Machine-learning estimates, not calculations

compound; theory; remark; result
TiO2(101) (P42/mnm) covered by Pt2Si(101) (I4/mmm); ML-r²SCAN+rVV10; this method failed a lab check: work of separation; work per unit area to separate the interface into two free surfaces 0.85 J m-2
Ca3PN(110) (Pm-3m) covered by Pt(100) (Fm-3m); ML-r²SCAN+rVV10; this method failed a lab check: work of separation; work per unit area to separate the interface into two free surfaces 2.13 J m-2
BaO2(001) (I4/mmm) covered by LaMg3(111) (Fm-3m); ML-r²SCAN+rVV10; this method failed a lab check: work of separation; work per unit area to separate the interface into two free surfaces 3.69 J m-2
RuO2(100) (P42/mnm) covered by V3Si(100) (Pm-3n); ML-r²SCAN+rVV10; -; work per unit area to separate the interface into two free surfaces 5.46 J m-2
La2BiO2(103) (I4/mmm) covered by Zr5Te4(110) (I4/m); ML-r²SCAN+rVV10; -; work per unit area to separate the interface into two free surfaces 0.99 J m-2
TiSi-terminated Ti5Si3(10−11)–Ta(110) interface; ML-r²SCAN+rVV10; this method has passed no lab check, and failed one on pairs that react; reversible work per unit area to separate the interface into two free surfaces 4 J m-2
Au(100) (Fm-3m) covered by ZrPtGe(101) (Pnma); ML-r²SCAN+rVV10; -; work per unit area to separate the interface into two free surfaces 2.56 J m-2
YbPd(111) (Pm-3m) covered by Mo5Si3(110) (I4/mcm); ML-r²SCAN+rVV10; -; work per unit area to separate the interface into two free surfaces 3.42 J m-2